Estimated by a model fitted to DFT

When interstitial Sn (Sn_i) diffusion in silicon carbide (SiC) [P63mc] (4H, singly positive) is calculated with ML-DFT-r2SCAN, the migration barrier is 3.04 eV. We ran ML-predicted DFT-r2SCAN on interstitial Ti (Ti_i) diffusion in zirconium dioxide (ZrO2) [P21/c] (monoclinic, singly positive) and found that its migration barrier is 2.73 eV. When Te-vacancy-assisted migration of Te-site Br in cadmium telluride (CdTe) (singly negative) is calculated with ML-DFT-r2SCAN, the migration barrier is 1.78 eV. We ran ML-estimated DFT-r2SCAN on Ga-vacancy-assisted migration of Ga-site P in gallium(III) oxide (Ga2O3) [C2/m] (β-phase, singly negative) and found that its migration barrier is 3.64 eV. When interstitial Al (Al_i) diffusion in IGZO (InGaZnO4) [P2/m] (ordered crystalline, singly positive) is calculated with ML-DFT-HSE06, the migration barrier is 1.23 eV. When interstitial S (S_i) diffusion in hafnia (HfO2) [Pca21] (polar orthorhombic, net charge 0) is calculated with surrogate DFT-HSE06, the migration barrier is 1.03 eV. When interstitial Ni (Ni_i) diffusion in indium phosphide (InP) (singly positive) is calculated with surrogate DFT-r2SCAN, the migration barrier is 0.54 eV. When Zn-vacancy-assisted migration of Zn-site Ti in zinc sulphide (ZnS) [F-43m] (zinc-blende, net charge 0) is calculated with ML-predicted DFT-HSE06, the migration barrier is 1.64 eV. When Ge migration by the vacancy mechanism in NiSi [Pnma] (orthorhombic, on Si's site, paired with a vacancy of Si) is calculated with ML-predicted DFT-r2SCAN, the migration barrier is 1.6 eV. When interstitial vanadium diffusion in tin monoxide (SnO) [P4/nmm] (tetragonal, doubly positive) is calculated with ML-estimated DFT-r2SCAN, the migration barrier is 0.96 eV. When interstitial Fe (Fe_i) diffusion in lithium tantalate (LiTaO3) [R3c] (rhombohedral, triply positive) is calculated with ML-DFT-HSE06, the migration barrier is 2.27 eV. We ran surrogate DFT-r2SCAN on interstitial Y (Y_i) diffusion in silicon nitride (Si3N4) [P63/m] (β-phase, triply positive) and found that its migration barrier is 0.24 eV. When interstitial As (As_i) diffusion in tungsten disulfide (WS2) [P63/mmc] (bulk 2H, singly negative) is calculated with ML-DFT-r2SCAN, the migration barrier is 0.9 eV. We ran ML-DFT-r2SCAN on Ba migration by the interstitial mechanism in SrTiO3 [I4/mcm] (tetragonal, charge +2) and found that its migration barrier is 1.73 eV. We ran ML-DFT-r2SCAN on interstitial Li (Li_i) diffusion in ordered In0.5Ga0.5As [P-4m2] (ordered zinc-blende, singly positive) and found that its migration barrier is 0.44 eV. When interstitial Cl (Cl_i) diffusion in titanium dioxide (TiO2) [P42/mnm] (rutile, triply positive) is calculated with estimated DFT-r2SCAN, the migration barrier is 1.19 eV. We ran estimated DFT-HSE06 on interstitial Cr (Cr_i) diffusion in boron nitride (BN) [P63/mmc] (hexagonal, doubly positive) and found that its migration barrier is 0.45 eV. When interstitial B (B_i) diffusion in ordered Si0.5Ge0.5 [F-43m] (ordered zinc-blende, net charge 0) is calculated with ML-predicted DFT-HSE06, the migration barrier is 0.82 eV. When As-vacancy-assisted migration of As-site Cl in gallium arsenide (GaAs) (singly positive) is calculated with ML-predicted DFT-r2SCAN, the migration barrier is 2.58 eV. When Au migration by the interstitial mechanism in BeO [P63mc] (wurtzite, charge 0) is calculated with ML-DFT-r2SCAN, the migration barrier is 0.87 eV. We ran ML-predicted DFT-HSE06 on interstitial Pt (Pt_i) diffusion in zinc selenide (ZnSe) (singly positive) and found that its migration barrier is 0.37 eV. When interstitial Mn (Mn_i) diffusion in hafnium silicate (HfSiO4) [I41/amd] (zircon-type, net charge 0) is calculated with ML-DFT-r2SCAN, the migration barrier is 0.46 eV. When C migration by the interstitial mechanism in SnO2 [P42/mnm] (rutile, charge 0) is calculated with estimated DFT-r2SCAN, the migration barrier is 1.51 eV. When Ti-vacancy-assisted migration of Ti-site O in titanium nitride (TiN) is calculated with surrogate DFT-r2SCAN, the migration barrier is 4.23 eV. We ran estimated DFT-r2SCAN on Fe migration by the interstitial mechanism in SiO2 [P3221] (α-quartz, charge +3) and found that its migration barrier is 0.21 eV. When interstitial Sr (Sr_i) diffusion in disilicon dinitride oxide (Si2N2O) [Cmc21] (orthorhombic, doubly positive) is calculated with estimated DFT-r2SCAN, the migration barrier is 1.22 eV. We ran surrogate DFT-HSE06 on interstitial Cu (Cu_i) diffusion in ordered Hf0.5Zr0.5O2 [Pc] (ordered ferroelectric, singly positive) and found that its migration barrier is 1.19 eV. We ran ML-predicted DFT-r2SCAN on Ge migration by the interstitial mechanism in CaF2 [Fm-3m] (fluorite-type, charge +2) and found that its migration barrier is 1.77 eV. We ran estimated DFT-r2SCAN on Zn-vacancy-assisted migration of Zn-site Mg in zinc telluride (ZnTe) (doubly negative) and found that its migration barrier is 1.35 eV. We ran ML-predicted DFT-r2SCAN on interstitial P (P_i) diffusion in aluminum arsenide (AlAs) (singly positive) and found that its migration barrier is 0.78 eV. We ran ML-DFT-HSE06 on interstitial Sb (Sb_i) diffusion in yttrium fluoride (YF3) [Pnma] (orthorhombic, singly positive) and found that its migration barrier is 0.92 eV. We ran ML-estimated DFT-r2SCAN on O-vacancy-assisted migration of O-site As in aluminum oxide (Al2O3) [C2/m] (θ-phase, singly positive) and found that its migration barrier is 3.01 eV.